These calculated values have been blurred a little, so none is exact

At the approximate HSE06 level, a nearest-neighbor pair of an extra, interstitial fluorine atom and oxygen substituting for carbon in 4H-SiC (space group P63mc) (remark: at or just beyond a band edge in HSE06) shows a (0/-1) level measured from the valence band maximum of 2.8 eV.
According to approximate HSE06, interstitial nitrogen beside germanium in place of one gallium atom in wurtzite GaN has a position of the +2/+1 level above the VBM of 1.13 eV.
According to approximate HSE06, the Al_Zr-Ti_Hf pair in Hf0.5Zr0.5O2 in hafnia's polar orthorhombic form, with Hf and Zr in alternate (001) planes has a ε(-2/-3) above the valence band maximum of 5.42 eV.
At the approximate HSE06 level, Se on Si's site next to interstitial O in diamond cubic Si shows a transition level above valence band (+2/+1) of 0.46 eV.
According to approximate HSE06, a vacancy of Al next to interstitial H in corundum (Al2O3) has a transition level above valence band (0/-1) of 1.32 eV.
At the approximate HSE06 level, Cl on the S site in zinc-blende ZnS (remark: the host may rearrange around Cl_S(-1); at or just beyond a band edge in HSE06) shows a transition level above valence band (+1/-1) of 3.18 eV.
At the approximate HSE06 level, C on O's site next to Sr on Hf's site in monoclinic HfO2 (space group P21/c) (remark: C_O–Sr_Hf(+4) may not be converged) shows a ε(+4/+2) above the valence band maximum of 2.37 eV.
According to approximate HSE06, the Mg_Zr-Y_Zr pair in monoclinic ZrO2 (remark: the host may rearrange around Mg_Zr–Y_Zr(+2); the host may rearrange around Mg_Zr–Y_Zr(+1)) has an energy of the +2/+1 transition above the valence band top of -0.18 eV.
According to approximate HSE06, Be occupying one Ga site paired with an empty In lattice site at nearest-neighbour distance in CuAu-I ordered InGaAs2 (an ordered alloy) (remark: Be_Ga–v_In(0) can rearrange into a lower defect; the host may rearrange around Be_Ga–v_In(0); Be_Ga–v_In can rearrange into a lower defect) has a 0/-2 level relative to the VBM of 0.48 eV.
At the approximate HSE06 level, C on N's site next to Hf on Al's site in wurtzite AlN shows a +1/0 ionization level above the VBM of 1.11 eV.